Estimates, from a fitted model

For each compound: ML-estimated electron affinity E_A [eV]; ML-estimated energy of formation [eV/atom]; ML-estimated rigidity modulus [GPa]
H4SC5N3O 3.47, 0.00, 5.9
Ag11BaGa3Hg6S17 4.34, -0.42, 17
Br3Sc 3.78, -1.99, 10
SnGe2H5CBr3 3.31, -0.34, 6.2
BaSnH5Br3N2 2.53, -0.89, 9
S0.94Se0.06F4 3.69, -1.68, 4.0
AgO2Sb 3.18, -0.99, 18
F7Fe2Rb 4.02, -2.69, 28